Predictions of a model fitted to DFT for possibly hypothetical materials:

When the interface of AlxGa1−xSb (x = 0.1875) with AlAs1−xSbx (x = 0.8125), coherently strained to (001)-oriented In0.3125Ga0.6875Sb is calculated with ML-HSE06 with spin–orbit coupling (remark: this method failed a lab check), the E_c(AlAs0.1875Sb0.8125) - E_c(Al0.1875Ga0.8125Sb) is 0.3 eV.